In-Pd-Au compound In₃Pd₇Au₂ (No. 166)
functional: ML-DFT (r2SCAN)
sunlight absorbed by an opaque piece: 33.9 %

La₂PdPt₃Si₄ (lanthanum palladium platinum silicide) (No. 115)
functional: ML-DFT (r2SCAN)
sunlight absorbed by an opaque piece: 43.7 %

Pd-Al compound PdAl₃ (No. 44)
functional: ML-DFT (r2SCAN)
sunlight absorbed by an opaque piece: 31.6 %

Dy-Cu-Al compound DyCuAl (No. 189)
functional: ML-DFT (r2SCAN)
sunlight absorbed by an opaque piece: 42.5 %

La2Zr3Pt (P63/mmc)
functional: ML-DFT (r2SCAN)
sunlight absorbed by an opaque piece: 35.2 %

La-Mg-Pd-Ga compound La₂MgPd₄Ga₃ (No. 115)
functional: ML-DFT (r2SCAN)
sunlight absorbed by an opaque piece: 35.5 %

Hf₉Ga₃Ni₄Ge₂ (hafnium gallium nickel germanide) (No. 65)
functional: ML-DFT (r2SCAN)
sunlight absorbed by an opaque piece: 44.8 %

TaCuP₂ (tantalum copper phosphide) (No. 122)
functional: ML-DFT (r2SCAN)
sunlight absorbed by an opaque piece: 49.9 %